Crystal, Symmetry, Case, Functional, Remark, Result
CO3RbTl, "C2/m, monoclinic", (001) slab, an ML model of the study of adsorption in HSE06 (starting from r2SCAN+rVV10's structures), -, DFT-HSE06 adsorption energy of atomic sulfur 1.12 eV
Cr2O6Ti, "P-3c1, trigonal", -, ML-DFT (r2SCAN), -, bulk elastic modulus 244 GPa
BeO5SiSn, "P21/m, monoclinic", (001) slab, ML-r2SCAN+U, -, specific surface energy 1.16 J/m^2
stack of two CuC2S2O6F6 monolayers, -, -, ML-r2SCAN+rVV10, this method failed a lab check, separation work 0.162 J/m^2
Bi6GeO16P2, "C2, monoclinic", -, ML-DFT (r2SCAN), -, hole effective mass 4.6 m₀
YPO4 (yttrium(III) phosphate), "Pnma, orthorhombic", -, ML-hybrid DFT (HSE06), -, predicted VBM–CBM gap 7.68 eV
amorphous germanium-arsenic (85 at.% Ge and 15 at.% As), -, -, ML-r2SCAN+rVV10, a learned potential made the glass, per-atom formation energy 0.17 eV atom⁻¹
AgAu2Ga, "Pmmn, orthorhombic", -, ML-DFT (r2SCAN), -, bulk elastic modulus 120 GPa
Al2FeIr2NiZr2, "P-4m2, tetragonal", -, ML-DFT (r2SCAN), -, Drude plasma energy ħΩ_p 3.59 eV
CaO3Zn2, "Cc, monoclinic", "(010) slab, from the bulk band edges", ML-hybrid DFT (HSE06), -, VBM depth below vacuum 5.70 eV
a-Zr-In-Zn-Sn-O (cation ratio Zr:In:Zn:Sn = 39:26:23:12), -, -, ML-r2SCAN+rVV10, a learned potential made the glass, per-atom formation energy -2.55 eV atom⁻¹
AuCu4Pd, "P21/m, monoclinic", "neutral missing palladium atom, μ_Pd at the Pd-rich limit", ML-DFT (r2SCAN), -, formation energy 1.45 eV
N18Nb35Re, "Cm, monoclinic", (51-2) slab, ML-DFT (r2SCAN), -, specific surface energy 2.79 J/m^2
Pm-3m ZrIr3(100) on P21/m ZrSe3(001), -, -, ML-r2SCAN+rVV10 with HSE06 band edges, this method failed a lab check, Schottky barrier Φ_n -0.01 eV
ordered MgTe0.2S0.8, "I-4m2, tetragonal", tellurium on the magnesium site, ML-r2SCAN+rVV10 with HSE06 band edges, further charges may be stable, (+/0) defect level above the top of the valence band 0.59 eV
CsLiO2Zn, "I-4m2, tetragonal", -, ML-DFT (r2SCAN), -, ε_inf 3.55